According to ML-r2SCAN meta-GGA, Tl3Ac2BiS6 (space group C2/m) has an electronic permittivity by r2SCAN of 7.48.
At the ML-HSE06 hybrid DFT level, Yb4OBr6 (space group P63mc) shows an electronic permittivity of 3.88.
According to ML-HSE06 hybrid DFT, La2O2S (lanthanum oxysulfide) (space group P-3m1) has an electronic permittivity of 4.56.
According to ML-HSE06 hybrid DFT, HfTaScO6 (space group P42nm) has an electronic permittivity of 4.32.
According to ML-r2SCAN meta-GGA, KAuPSeS2 (space group C2/m) has an electronic permittivity by r2SCAN of 5.23.
At the ML-r2SCAN meta-GGA level, K2BaV4O12 (space group P21/m) shows an electronic permittivity by r2SCAN of 3.32.
According to ML-HSE06 hybrid DFT, Fr2SiF6 (space group P-3m1) has an electronic permittivity of 2.17.
According to ML-r2SCAN and r2SCAN+rVV10, Ca4Sb2O (space group I4/mmm) has an electronic permittivity of 7.76.
At the ML-HSE06 hybrid DFT level, YGa3TeSeO7 (space group R-3) shows an electronic permittivity of 4.15.
According to ML-HSE06 hybrid DFT, NaSrP (space group P63/mmc) has an electronic permittivity of 6.72.
According to ML-HSE06 hybrid DFT, CaAl2CN4 (space group R-3m) has an electronic permittivity of 3.98.
At the ML-r2SCAN meta-GGA level, CaMn2O3 (space group Pcca) shows an electronic permittivity by r2SCAN of 4.47.